CsNaCaO2 [C2/c] by ML-DFT-HSE06 → estimated energy gap 4.03 eV
PbS2 (lead(IV) sulfide) [Cmc21] by ML-DFT-r2SCAN → ε_∞ (r2SCAN) 9.9
Hf (hafnium) [P63/mmc], dilute limit of Rh doping by ML-DFT-r2SCAN → impurity solution energy relative to its pure element -0.20 eV
Ga4AsP3 [P-43m], Ga migration by the interstitial mechanism, charge: 3, path: the easiest by ML-HSE06 on a learned potential's paths → migration barrier 0.88 eV